Machine-learning estimates, not calculations

bcc vanadium(110)/orthorhombic lanthanum indate (100) junction / ML-predicted r2SCAN+rVV10 (remark: this method failed a lab check: work of separation) / work of separation 3.64 J/m²
cubic germanium(111)/cubic magnesium stannide (111) junction / ML-predicted r2SCAN+rVV10 / work of separation 1.22 J/m²
cubic cesium hexachloroplatinate (100)/tetragonal Sr4As2O(001) junction / ML-predicted r2SCAN+rVV10 / work of separation 0.25 J/m²
cubic Sc3InN(111)/L12 VIr3(111) junction / ML-predicted r2SCAN+rVV10 / work of separation 4.5 J/m²